Surrogate-model predictions

A Ge atom occupying an Y site paired with Ti replacing an Y atom in cubic Y2O3 was studied in ML-estimated HSE06, where its reaction energy gain for Ge_Y(-1) + Ti_Y(-1) → Ge_Y–Ti_Y(-2) equals 0.38 eV.
Be on Al's site next to Li on Al's site in α-Al2O3 was studied in ML-estimated HSE06, where its stabilization energy of the pair in Be_Al(-1) + Li_Al(0) → Be_Al–Li_Al(-1) equals 0.8 eV.
A complex of fluorine on the arsenic site and interstitial chlorine in cubic BAs was studied in estimated HSE06 (remark: shallow levels aren't counted), where its thermodynamic charge transition level (0/-1) from the valence band equals 1.25 eV.
Within surrogate HSE06, Ag on C's site next to Sb on C's site in C (Fd-3m) is found to have a binding energy for E_F pinned at the valence band's top of 1.42 eV.
The H_Si-P_C complex in 4H-SiC was studied in estimated HSE06, where its stabilization energy of the pair in H_Si(-2) + P_C(+1) → H_Si–P_C(-1) equals 2.75 eV.
The Hf_Si-Sb_Si complex in β-Si3N4 was studied in ML-HSE06 (remark: shallow levels aren't counted), where its ε(+1/-1) referenced to the valence band edge equals 3.36 eV.
The 1NN complex of the Fe_i defect with one W atom in place of a host Hf atom in ferroelectric orthorhombic HfO2 was studied in ML-estimated HSE06, where its fixed-charge binding energy (q = +3) equals -0.02 eV.
Interstitial P [-1] in WS2 (P63/mmc) (bulk 2H) was studied in ML-r2SCAN, where its migration energy equals 1.01 eV.
Within surrogate HSE06, one Co atom in an interstitial position with one Sb atom in place of a host Zr atom as its nearest neighbour in monoclinic ZrO2 (P21/c) is found to have an energy gain upon Sb_Zr(+1) + Co_i(+1) → Sb_Zr–Co_i(+2) of -0.02 eV.
C on N's site next to interstitial Cl in wurtzite GaN was studied in ML-estimated HSE06, where its binding energy of the neutral pair equals 3 eV.
Within surrogate HSE06, an extra C atom between lattice sites as a nearest neighbour of an interstitial H atom in wurtzite ZnO is found to have a binding energy of the pair in charge state +2 of -0.13 eV.
Pt substituting for Si paired with a Be atom at an interstitial site in c-Si was studied in estimated HSE06, where its pair binding energy at total charge +1 equals 1.18 eV.